Estimated by a model fitted to DFT

According to ML-r2SCAN+rVV10, Cmc21 WP2(021) on I4/mmm Y2BiO2(001) has a work of separation (WoS) of 2.84 J m-2.
According to ML-r2SCAN+rVV10, Fm-3m ThN(100) on I4/mmm TiAl3(112) has a work of separation (WoS) of 2.27 J m-2.
According to ML-r2SCAN+rVV10, hexagonal ThNi2 (0001)/orthorhombic Sc2Te3 (001) (remark: this method failed a lab check: work of separation) has a work of separation (WoS) of 1.79 J m-2.
At the ML-r2SCAN+rVV10 level, Pm-3m LuMg(111) on P63/mmc CrSb(0001) shows a work of separation (WoS) of 2.61 J m-2.
At the ML-r2SCAN+rVV10 level, I4/mcm Mo5Si3(100) on R-3m PtCoO2(0001) shows a work of separation (WoS) of 6.16 J m-2.
At the ML-r2SCAN+rVV10 level, tetragonal Nb3B2 (100)/orthorhombic FeAl6 (001) shows a work of separation (WoS) of 3.74 J m-2.
According to ML-r2SCAN+rVV10, TaN (10-10) (P-6m2)/orthorhombic FeAl3Si2 (001) has a work of separation (WoS) of 3.04 J m-2.
At the ML-r2SCAN+rVV10 level, cubic HfRu (110)/cubic CuI (110) (remark: this method failed a lab check: work of separation) shows a work of separation (WoS) of 1.53 J m-2.